Approximate values: calculated results with some random noise added.

Question: For a complex of iron incorporated on the gallium sublattice and sulfur incorporated on the nitrogen sublattice in gallium mononitride, what is the binding energy (positive if bound) for (Fe_{Ga}–S_{N}) (q = +1) from Fe_{Ga} (q = 0) + S_{N} (q = +1) in approximate HSE06? Answer: about 0.03 eV.
For La migration by the vacancy mechanism in GaP (F-43m, zinc-blende, on Ga's site, paired with a vacancy of Ga, charge -3) (remark: The r2SCAN search in 216 sites also met a path whose top is at only about 2.2 eV), the 3D migration barrier at the approximate r²SCAN level of theory is about 3.20 eV.
System: silver interstitial migration in aluminium arsenide (q=+1); functional: approximate HSE06; 3D migration barrier: 0.1 eV.
This section concerns a Σ3(112) rhodium boundary with one Cl atom inserted in cavity 1 and another in cavity 3, whose ΔE_seg per defect in approximate r2SCAN (VASP, on a learned potential's structure, cutoff ev: 450, mesh ang: 32, semicore: True) is about -2.26 eV.
In this work, the p-type Schottky barrier for crystalline HfTiC2 on amorphous HfO2 with 4.5 O/nm² between them (remark: a learned potential made the glass; doubtful) at the approximate r2SCAN with HSE06 band edges level is about 4.27 eV.
Evaluating the electron Schottky barrier shift Δφ_Bn for the S-doped Si0.5Ge0.5/a-Ti0.50(Si,Ge)0.50 junction (wide sample 6, dopant on Si site 3 in layer 3, 4 neighboring Si) with approximate HSE06 (VASP, unrelaxed) gives about -0.60 eV.
Checked the approximate HSE06 binding energy (positive if bound) for neutral defects for a complex of aluminum incorporated on the silicon sublattice and aluminum incorporated on the silicon sublattice in zircon-type hafnium(IV) silicate and got about 0.4 eV.
With approximate r2SCAN+rVV10 with HSE06 band edges, the valence band offset of the film with respect to the substrate for LuNbO4(010) [C2/c]/Si2N2O(110) [Cmc21] is about -2.2 eV.
Turning to Ga2AsP(100) [P-4m2] [zincblende (110)]/InS(100) [Pnnm], the approximate r2SCAN+rVV10 with HSE06 band edges valence band offset of the film with respect to the substrate amounts to about 1.32 eV.
This section concerns TaNi2Ga on diamond(110) (remark: this method failed its lab check), whose n-type Schottky barrier in approximate r2SCAN with HSE06 band edges is 4.49 eV.
Checked the approximate HSE06 (0/+) CTL below the CBM for a complex of arsenic incorporated on the silicon sublattice and magnesium incorporated on the silicon sublattice in low quartz (silicon(IV) oxide) (remark: the host may rearrange around As_Si–Mg_Si(+1)) and got about 5.84 eV.
For V_{Ni}-mediated Nb_{Ni} diffusion in nickel, approximate r²SCAN gives the E_b(sol–vac) (attraction positive) as about 0.3 eV.
With the approximate r²SCAN functional, the grain boundary segregation energy for the lowest-energy site for phosphorus in iridium at 800 K works out to about -2.51 eV.
Approximate r²SCAN puts the metastable (4−/3−) CTL above the VBM for a complex of strontium incorporated on the lanthanum sublattice and the aluminum vacancy in rhombohedral lanthanum aluminium oxide at 0.57 eV.
Question: For V_{Pt}-mediated Mg_{Pt} diffusion in platinum, what is the E_b(sol–vac) (attraction positive) in approximate r²SCAN? Answer: about -0.1 eV.
This section concerns Ca on La's site next to Ca on La's site in rhombohedral LaAlO3 (R-3c), whose lowest energy found relative to the nearest-neighbour configuration for defects 5.36 Å apart in charge state -2 in approximate r²SCAN is about -0.12 eV.
For N on O's site next to a vacancy of Al in alpha-Al2O3 (R-3c) (remark: N_O–v_Al can rearrange into a lower defect), we find the approximate HSE06 metastable (3−/2−) CTL below the CBM to be 5.62 eV.
We report the approximate HSE06 metastable (−/0) CTL below the CBM for a complex of fluorine incorporated on the oxygen sublattice and lanthanum incorporated on the hafnium sublattice in baddeleyite-type hafnium(IV) oxide as 0.3 eV.
